Mn2As4RuRh (space group P2/m) by ML-r2SCAN => plasma frequency 3.38 eV
Y3Sc14Ga4Mo4 (space group R-3m) by ML-r2SCAN => plasma frequency 1.53 eV
Ag3GaTe4 (space group I-42m) by ML-r2SCAN+rVV10 => plasma frequency 3.16 eV
Ca3Ag8Bi (space group Fm-3m) by ML-r2SCAN => plasma frequency 3.57 eV
Ti2Pt3Ag (space group Pmm2) by ML-r2SCAN => plasma frequency 4.04 eV
Ti2ScNiPt2Al2 (space group P-4m2) by ML-r2SCAN => plasma frequency 2.71 eV
PtAlSi (space group Amm2) by ML-r2SCAN => plasma frequency 6.09 eV
MnZnTa4 (space group I4/mcm) by ML-r2SCAN => plasma frequency 2.79 eV
Y4ZnSe3 (space group Cmmm) by ML-r2SCAN+rVV10 => plasma frequency 2.67 eV
hafnium tetraboride (space group P4/mbm) by ML-r2SCAN => plasma frequency 4.78 eV
CaCo2Sc4 (space group C2/m) by ML-r2SCAN => plasma frequency 1.99 eV
HfTiMn (space group Imma) by ML-r2SCAN => plasma frequency 2.71 eV